# Approximate values from a learned model for possibly hypothetical materials (not simulated directly)

According to ML-r2SCAN+rVV10, trigonal Bi2Ca5Ni4 (P-3m1, no. 164) has a bulk modulus of 45.2 GPa.